Recall: the ML-estimated elastic constant C12 of Cu0.9977Ta0.0023 is 149 GPa.